Machine-learning estimates, not calculations

full-Heusler Co2MnSn(110)/rhombohedral NaRhO2(10-14) by ML-r2SCAN+rVV10 (remark: this method failed a lab check: work of separation) → work of separation 2.4 J/m²
hexagonal Ti2AlC(0001)/rhombohedral copper indium oxide (01-12) by ML-r2SCAN+rVV10 (remark: this method failed a lab check: work of separation) → work of separation 3.87 J/m²
Fd-3m LaRh2(110) on Fm-3m Yb(110) by ML-r2SCAN+rVV10 → work of separation 2.48 J/m²
I-4 Ni3P(110) on Fm-3m NdSb(100) by ML-r2SCAN+rVV10 → work of separation 1.84 J/m²
cubic CoGa(111)/cubic LaRu2(111) by ML-r2SCAN+rVV10 → work of separation 3.18 J/m²
P4132 Ta3Al2C(100) on I4/mmm CaO2(001) by ML-r2SCAN+rVV10 (remark: this method failed a lab check: work of separation) → work of separation 6.91 J/m²
tetragonal dinickel boride (211)/γ-Ni(111) by ML-r2SCAN+rVV10 → work of separation 4.49 J/m²
Im-3m Li(110) on Fd-3m LiGa(110) by ML-r2SCAN+rVV10 → work of separation 1.36 J/m²
orthorhombic chrome carbide (001)/ζ-Fe2N-type ditungsten carbide (010) by ML-r2SCAN+rVV10 → work of separation 5.38 J/m²
tetragonal tin(110)/trigonal zirconium ditelluride (0001) by ML-r2SCAN+rVV10 → work of separation 0.41 J/m²
Pa-3 PtAs2(100) on R-3m KLaS2(10-14) by ML-r2SCAN+rVV10 → work of separation 0.65 J/m²
tetragonal titanium trialuminide (112)/body-centered cubic niobium(110) by ML-r2SCAN+rVV10 → work of separation 3.75 J/m²